compound, theory, remark, work of adhesion Wad for rigid separation [J m-2]
CuRe on an Al₂O₃ substrate, ML-r²SCAN, a learned potential made the glass, 1.29
Au3V on amorphous ZrO2 with 7 O/nm² between them, ML-r²SCAN, a learned potential made the glass, 3.06
"largely disordered Pt₃Y on an Al₂O₃ substrate, with 4.5 interfacial O atoms per nm²", ML-r²SCAN, a learned potential made the glass, 3.07
PdW on amorphous Al2O3, ML-r²SCAN, a learned potential made the glass, 1.24
PbTi on a ZrO₂ substrate, ML-r²SCAN, a learned potential made the glass, 1.44
Mo₃Pt on a SiO₂ substrate, ML-r²SCAN, a learned potential made the glass, 1.34
"crystalline Hf₃AlC₄ on an Al₂O₃ substrate, with 4.5 interfacial O atoms per nm²", ML-r²SCAN, a learned potential made the glass, 2.83
Hf3Mg on amorphous HfO2, ML-r²SCAN, a learned potential made the glass, 2.90
V₃Co on a ZrO₂ substrate, ML-r²SCAN, a learned potential made the glass, 3.47
crystalline VN on a HfO₂ substrate, ML-r²SCAN, a learned potential made the glass, 1.80
crystalline CuZn on amorphous ZrO2 with 4.5 O/nm² between them, ML-r²SCAN, a learned potential made the glass, 3.07
"crystalline MoAl on a HfSiO₄ substrate, with 7 interfacial O atoms per nm²", ML-r²SCAN, a learned potential made the glass, 1.63
WTa on an Al₂O₃ substrate, ML-r²SCAN, a learned potential made the glass, 2.93
MgIr on an Al₂O₃ substrate, ML-r²SCAN, a learned potential made the glass, 2.06
crystalline FeZrN₂ on an Al₂O₃ substrate, ML-r²SCAN, a learned potential made the glass, 1.71
"crystalline Ta₃Hf on a ZrO₂ substrate, with 4.5 interfacial O atoms per nm²", ML-r²SCAN, a learned potential made the glass, 3.38
IrTi on a HfSiO₄ substrate, ML-r²SCAN, a learned potential made the glass, 2.24
Ga on amorphous HfSiO4 with 2 O/nm² between them, ML-r²SCAN, a learned potential made the glass, 1.04
TiGa on a ZrO₂ substrate, ML-r²SCAN, a learned potential made the glass, 2.56
Ta₃Tc on a ZrO₂ substrate, ML-r²SCAN, a learned potential made the glass, 3.57
crystalline MoZrC₂ on an Al₂O₃ substrate, ML-r²SCAN, a learned potential made the glass, 1.31
"LaTa on an Al₂O₃ substrate, with 4.5 interfacial O atoms per nm²", ML-r²SCAN, a learned potential made the glass, 2.73
ZrW on a HfO₂ substrate, ML-r²SCAN, a learned potential made the glass, 3.37
Pt₃La on an Al₂O₃ substrate, ML-r²SCAN, a learned potential made the glass, 1.94
GaZr on a ZrO₂ substrate, ML-r²SCAN, a learned potential made the glass, 2.73
Ba₃Zr on a SiO₂ substrate, ML-r²SCAN, a learned potential made the glass, 2.95
Zr3Al on amorphous HfO2, ML-r²SCAN, a learned potential made the glass, 3.33
TiTl on a ZrO₂ substrate, ML-r²SCAN, a learned potential made the glass, 1.70
BeRu on a ZrO₂ substrate, ML-r²SCAN, a learned potential made the glass, 3.01
crystalline Hf3ZrC4 on amorphous HfSiO4, ML-r²SCAN, a learned potential made the glass, 1.25
BaBi on an Al₂O₃ substrate, ML-r²SCAN, a learned potential made the glass, 1.39
Y₃Nb on a ZrO₂ substrate, ML-r²SCAN, a learned potential made the glass, 4.51